Compound  Space group  Case  Method  Remark  Result
K2LaSbTe4  P2/m  -  ML-r2SCAN+rVV10  -  electron band mass 0.3 mₑ
WTaNa5Se8  C2, #5  -  ML-r2SCAN and r2SCAN+rVV10  -  low-frequency dielectric constant 9
Ni3Nb2S8  Pbam, #55  -  ML-r²SCAN  -  predicted bandgap 0.5 eV
Pd9Tl2Sb  I4mm  -  ML-r²SCAN  -  K_0 148 GPa
YGa2/Ge(111)  -  -  ML-r²SCAN  -  interfacial energy 0.3 J m⁻²
Ca5N3  C2/m, #12  N interstitial migration, path: the easiest  ML-r2SCAN on a learned potential's paths  -  diffusion energy barrier 1.1 eV
Na2Mn2Se3  I213  (100) surface  ML-r2SCAN+rVV10  -  surface energy σ 0.6 J m⁻²
RaLaS3  Fm-3m  -  ML-r2SCAN+rVV10  -  direction-averaged coefficient of linear thermal expansion (CLTE) at room temperature 12 ppm/K
Ba(OLi)2·Li2O (010)  Pmc21, #26  -  ML-r2SCAN+rVV10  -  E_vac − E_VBM 3.6 eV
SmCsSiS4  P212121, #19  -  ML-r2SCAN+rVV10  without LO-TO splitting  maximum zone-center phonon frequency (no LO-TO splitting) 569 cm⁻¹
Ba5LiSiN4  Cmce  -  ML-r²SCAN  -  electron-phonon resistivity at 300 K 90 micro-ohm cm
La2Ni3/AlGaN2(0001)  -  -  ML-r²SCAN  -  interfacial energy 0.3 J m⁻²
CaGa3B4O12  R32, #155  -  ML-r²SCAN  -  K_0 175 GPa
Zn2BaAs2  Pnma, #62  K atom occupying a Ba lattice site (K_Ba), Δμ at the growth limit of lowest defect ΔH_f  ML-r2SCAN with HSE06 band edges  further charges may be stable  E_form (E_F at midgap) -0.5 eV
scandium oxychloride (ScOCl)  Pmmn, #59  F atom occupying an O lattice site (F_O)  ML-r2SCAN+rVV10 with HSE06 band edges  further charges may be stable  donor level (+/0) above E_v 5.0 eV
Pb4Cu(MoO4)2(OH)6  P-1  -  ML-r2SCAN and HSE06  -  low-frequency dielectric constant 17
In5As3S3 (001)  Cm, #8  from the bulk band edges  ML-r²SCAN  -  E_vac − E_VBM 5.6 eV
InGaAs2(100) [zincblende (110)] on a CaS(100) substrate  -  -  ML-r2SCAN+rVV10  this method failed a lab check  interfacial work of separation 0.4 J m⁻²
VBa3NaO6 (11-20)  R-3c, #167  from the bulk band edges  ML-r²SCAN  -  E_vac − E_VBM 3.1 eV
FeS6F2  P-1, #2  -  ML-r2SCAN+rVV10  -  modulus of rigidity (G) 13 GPa
ZrScIr20Rh3W15  Cm  -  ML-r²SCAN  -  predicted bandgap 0.0 eV
C2/m TaTe2(20-1) on Fdd2 Ag2O3(010)  -  -  ML-r2SCAN+rVV10 with HSE06 band edges  this method failed a lab check  Schottky barrier height for electrons 0.2 eV
VPbS3 (11-20)  P63/mmc, #194  -  ML-r²SCAN  -  surface energy σ 0.3 J m⁻²
HgMgGe2As4  Pm-3, #200  -  ML-r2SCAN+rVV10  -  isotopically pure average lattice thermal conductivity at room temperature (r2SCAN, BTE) 2.4 W/mK